Neural-network predictions for materials that may not exist.

ML-r2SCAN run on Br12GeLi6 [R-3, rhombohedral] finished: longitudinal sound velocity = 2.78 km s⁻¹
ML-r2SCAN run on MgPdSc [Cmcm, orthorhombic] finished: longitudinal sound velocity = 4.96 km s⁻¹
ML-r2SCAN run on Hf3Li2Ni [P-62m, hexagonal] finished: longitudinal sound velocity = 3.67 km s⁻¹
ML-r2SCAN run on Fe3MnZn2 [Cmmm, orthorhombic] finished: longitudinal sound velocity = 5.14 km s⁻¹